ML-r2SCAN meta-GGA predicts that AlScSnZn in Pmmm has a free-carrier plasma frequency of 6.19 eV.

ML-r2SCAN meta-GGA gives the (111) surface plane of CrN2Th in P4/mmm a γ_surf of 1.50 J m-2.

ML-r2SCAN on a learned potential's paths predicts that N diffusion via vacancies in AlGaN2 in Pna21 (ion charge: -3, path: the easiest) has a migration energy barrier of 2.67 eV.

ML-r2SCAN+U predicts that Ag2Ni5MnO8 in P4122 has a compression modulus of 176 GPa.

ML-HSE06 with spin–orbit coupling predicts that AlAs0.5625Sb0.4375/In0.75Ga0.25As0.3125P0.6875 on Si0.5Ge0.5(110) (remark: this method failed a lab check) has a barrier height for electrons going from AlAs0.5625Sb0.4375 to In0.75Ga0.25As0.3125P0.6875 of 0.04 eV.

ML-r2SCAN+rVV10 gives Ca2Sb2Zn in I-42d an estimated electronic band gap of 0.42 eV.

ML-HSE06 hybrid DFT gives AlCaFO4Sr2 in P21 an ε_inf of 2.96.

ML-HSE06 hybrid DFT gives La2O6SbTl in Cc an estimated electronic band gap of 3.80 eV.